Formula & Method & Remark & Energy of formation ΔE_f [eV atom⁻¹] \\
\hline
a-Hf13Zr10.5Si9.2Y9.2O16.3N41.9 & ML-r²SCAN+rVV10 & a learned potential made the glass & -2.14 \\
a-Al29Si10.7O50.6N9.6 & ML-r²SCAN+rVV10 & a learned potential made the glass & -2.80 \\
iron-zirconium-tantalum-boron metallic glass (43 at.% Fe, 12 at.% Zr, 10 at.% Ta and 35 at.% B) & ML-r2SCAN & a learned potential made the glass & -0.15 \\
a-Si20.3Al13.5Ba3.8O58.1N4.4 & ML-r²SCAN+rVV10 & a learned potential made the glass & -2.95 \\
amorphous iron-boron-phosphorus (22 at.% Fe, 28 at.% B and 50 at.% P) & ML-r2SCAN & a learned potential made the glass & -0.06 \\
amorphous P73Hf20Zr7 oxide & ML-r²SCAN+rVV10 & a learned potential made the glass & -2.70 \\
amorphous Hf78Ti19Sb3 oxide & ML-r²SCAN+rVV10 & a learned potential made the glass & -3.59 \\
iron-molybdenum-boron metallic glass (72 at.% Fe, 6 at.% Mo and 22 at.% B) & ML-r2SCAN & a learned potential made the glass & 0.05 \\